Formula; Theory; Remark; Work of adhesion W_ad for rigid separation [J/m²]
crystalline TiReN2 on an a-ZrO2 substrate; ML-DFT (r2SCAN); a learned potential made the glass; 2.4